These calculated values have been blurred a little, so none is exact.

Within the approximate r²SCAN approximation, the upper bound on the migration barrier (in all three dimensions) for Sc migration by the vacancy mechanism in AlN (P63mc, wurtzite, on Al's site, paired with a vacancy of Al, charge -3) takes the value about 2.87 eV.
Using approximate r²SCAN, we find that the upper bound on the migration barrier (in all three dimensions) for migration of the W interstitial in FOY (No. 166, rhombohedral, q = +6) (remark: r2SCAN's barrier changed by -1.82 eV from the smaller supercell to the larger, so it may not be converged in the cell's size; In r2SCAN another form that isn't compact lies up to 0.2 eV below the one that the barrier counts from; In r2SCAN the search met a form with two or more host atoms on other elements' sites, 4.0 eV under the path's top; The r2SCAN search in 96 sites also met a path whose top is at only about 1.3 eV; The lowest form's or the saddle's largest moves, in the smaller cell and then in HSE06, add up to over 0.8 Å, so HSE06's value is less sure) is 4.55 eV.
Result for migration of the H interstitial in AlN (q = -1), approximate r²SCAN level, upper bound on the migration barrier (in all three dimensions): about 2.04 eV.
The short answer is that the approximate r²SCAN upper bound on the migration barrier (within the (1 0 0) plane) for diffusion of Zr-site Sc via Zr vacancies in O₂Zr (No. 14, monoclinic, q = -5) (remark: The guest and the vacancy have formal charges of one sign, so they may repel, and be kept together only by the definition) is 2.69 eV.
The approximate r²SCAN functional places the upper bound on the migration barrier (in all three dimensions) for migration of the Br interstitial in OSn (No. 129, tetragonal, q = +1) at 2.32 eV.
Using approximate r²SCAN, we find that the upper bound on the migration barrier (in all three dimensions) for C migration by the vacancy mechanism in AlN (P63mc, wurtzite, on N's site, paired with a vacancy of N, charge +2) is 3.80 eV.
Method: approximate r²SCAN; property: upper bound on the migration barrier (in all three dimensions); structure: diffusion of O-site Cl via O vacancies in OSn (No. 129, tetragonal, q = +3) (remark: The lowest form's or the saddle's largest moves, in the smaller cell and then in HSE06, add up to over 0.8 Å, so HSE06's value is less sure); value: about 2.80 eV.
The predicted upper bound on the migration barrier (in all three dimensions) for migration of the C interstitial in AlN (q = +2), using approximate r²SCAN, is about 2.18 eV.
Evaluating the upper bound on the migration barrier (in all three dimensions) for Ge migration by the interstitial mechanism in TiO2 (P42/mnm, rutile, charge +4) (remark: The test that the top is a first-order saddle didn't settle) with approximate r²SCAN gives about 0.68 eV.
Based on approximate r²SCAN, the upper bound on the migration barrier (in all three dimensions) for migration of the Ni interstitial in F₃Y (No. 62, orthorhombic, q = +2, unpaired electrons: 2) is estimated at 2.20 eV.
When migration of the F interstitial in AlLaO₃ (No. 167, rhombohedral, q = +1) (remark: r2SCAN's barrier changed by +0.34 eV from the smaller supercell to the larger, so it may not be converged in the cell's size; At the highest saddle the closed shell isn't the lowest electronic state) is treated with approximate r²SCAN, the upper bound on the migration barrier (in all three dimensions) is about 2.6 eV.
Using approximate r²SCAN, we find that the upper bound on the migration barrier (in all three dimensions) for migration of the Be interstitial in ordered In₀.₅Ga₀.₅As (No. 115, ordered zinc-blende, q = +2) is 1.0 eV.
